Machine-learning estimates, not calculations

compound & method & work of separation [J/m²] \\
\hline
half-Heusler VFeSb(110)/monoclinic Al2O3(100) interface & estimated r2SCAN+rVV10 & 0.63 \\